Rough figures, taken from calculations and perturbed at random

At the approximate hybrid DFT (HSE06) level, a substitutional Ag impurity in Si-I (remark: at or just beyond a band edge in HSE06) shows a charge-state transition level (2+/1+) referenced to the VBM of -0.14 eV.